Neural-network predictions for materials that may not exist (not calculations).

According to ML-r2SCAN+rVV10, monolayer ZrS3 on Pd(100) has a unrelaxed work of separation of 2.33 J/m².